compound; method; remark; n-type SBH [eV]
rhombohedral PdCoO2(01-12) contact to cubic PbSe(110); ML-r2SCAN+rVV10 with HSE06 band edges; this method failed a lab check; -0.1
hexagonal Ru(0001) contact to monoclinic YTaO4(001); ML-r2SCAN+rVV10 with HSE06 band edges; this method failed a lab check; 1.7
cubic FeCo(110) contact to tetragonal GeO2(110), coincidence cell 2; ML-r2SCAN+rVV10 with HSE06 band edges; this method failed a lab check; 0.6
hexagonal NbSe2(0001) contact to tetragonal GeO2(101); ML-r2SCAN+rVV10 with HSE06 band edges; this method failed a lab check; 1.2
fcc Pt(100) contact to rhombohedral RbDyO2(0001); ML-r2SCAN+rVV10 with HSE06 band edges; "this method failed a lab check; 4f levels left out"; 4.3
CsCl-type ThTe(100) contact to zinc-blende BeTe(110); ML-r2SCAN+rVV10 with HSE06 band edges; this method failed a lab check; 1.1
tetragonal TiSb2(110) contact to cubic ScNiBi(110); ML-r2SCAN+rVV10 with HSE06 band edges; this method failed a lab check; 0.2
P63/mmc Mg(0001) on R-3m Au6O(0001); ML-r2SCAN+rVV10 with HSE06 band edges; this method failed a lab check; 0.1